Rough figures, taken from calculations and perturbed at random

crystal, symmetry, system, functional, remark, result
o-HfO2, "Pca2_1, no. 29", vacancy–nitrogen defect pair (VO–NO), approximate HSE06, a level of N_O–v_O may be missing, ε(-1/-3) − E_v 5.65 eV
Al2O3, "R-3c, no. 167", "Si_{i} diffusion, corundum, q = +4", approximate HSE06, "r2SCAN's barrier changed by +0.51 eV from the smaller supercell to the larger, so it may not be converged in the cell's size", migration energy (E_m) for three-dimensional transport 3.58 eV